Rough figures, taken from calculations and perturbed at random.

The approximate r2SCAN with HSE06 band edges prediction for the Schottky barrier to the valence band of NiSi on Si(001), with segregated Cl (remark: this method failed its lab check) is about 0.47 eV.
For the Ti–Ga complex (TiMg–GaMg) in MgO, we find the approximate DFT-HSE06 (2+/+) defect level below the bottom of the conduction band to be 2.41 eV.
The approximate DFT-HSE06 prediction for the migration energy along [0 0 1] of Na_{i} migration in zircon-type HfO4Si (q=+1) is about 0.03 eV.
In this work, the pairing energy for V_{Zn}²⁻ + V_{Zn}⁻ → (V_{Zn}–V_{Zn})³⁻ (positive means attraction) for the vacancy–vacancy complex (VZn–VZn) in GaInO4Zn (P2/m, monoclinic, an ordered alloy) (remark: v_Zn–v_Zn can rearrange into a lower defect) at the approximate DFT-r2SCAN level is -0.5 eV.
Estimated valence band offset (PtTe2 relative to SrFI) for SrFI on PtTe2 (remark: this method failed a lab check: barrier for holes) (approximate r2SCAN+rVV10 with HSE06 band edges): about 2.2 eV.
What does approximate DFT-r2SCAN give for the lowest site segregation energy ΔE_seg of rhodium containing dissolved boron at 700 kelvin? -1.05 eV.
What does approximate DFT-r2SCAN give for the bulk-to-interface segregation energy ΔE_seg (GaAs bulk reference) of a substitutional Mg impurity (Al or Ga site) at the AlAs/GaAs(001) interface (0.78×10¹⁴ per cm²)? 0.0 eV.
With exchange and correlation described by approximate dielectric-dependent hybrid + SOC, the conduction band offset (β-In0.25Ga1.75O3 relative to β-Al1.25In0.5Ga0.25O3) for β-Al1.25In0.5Ga0.25O3/β-In0.25Ga1.75O3 on β-In0.25Ga1.75O3(−201) is about -1.0 eV.
In approximate DFT-r2SCAN, the energy for Si-site substitution in the second Si0.75Ge0.25 atomic layer with respect to the main interfacial site associated with Mg_Ge or Mg_Si at the interface between Si and the Si0.75Ge0.25(001) substrate (1.66×10¹⁴ per cm²) (remark: the alloy is an ordered stand-in) is about -0.03 eV.
The conduction band offset (In0.25Al0.75As0.375Sb0.625 relative to Al0.3125Ga0.6875Sb) obtained with approximate HSE06 + SOC for Al0.3125Ga0.6875Sb/In0.25Al0.75As0.375Sb0.625 on GaSb(001) is 0.12 eV.
What does approximate DFT-HSE06 give for the pairing energy for neutral pair from neutral constituents (positive means attraction) of the vacancy–Sc complex (VSi–ScSi) in 4H-CSi (remark: Sc_Si–v_Si(0) can rearrange into a lower defect; the host may rearrange around Sc_Si–v_Si(0); Sc_Si–v_Si can rearrange into a lower defect; v_Si can rearrange into a lower defect)? 0.80 eV.
The approximate HSE06 + SOC value of the Φ_Bn shift for silicon contacted by amorphous Pt0.50Si0.50 (sample 3) with P in place of Si at site 1 of plane 3 (4 neighboring Si atoms) is -0.52 eV.
The bulk-to-interface segregation energy ΔE_seg (In0.5Ga0.5P bulk reference) for cadmium incorporated on aluminum, gallium or indium sites at the interface between In0.5Al0.5P and the In0.5Ga0.5P(001) substrate (1.55×10¹⁴ per cm²), according to approximate DFT-r2SCAN, is about 0.04 eV.
The approximate DFT-HSE06 pairing energy for neutral pair from neutral constituents (positive means attraction) for the Zn–Si complex (ZnAl–SiAl) in α-Al2O3 (R-3c, rhombohedral) is about 7.3 eV.
Here the conduction band offset (Si0.71875Ge0.28125 relative to Ge) for the Ge/Ge0.28125Si0.71875 heterojunction, pseudomorphic on Ge(001) is given by approximate HSE06 + SOC as about -0.60 eV.
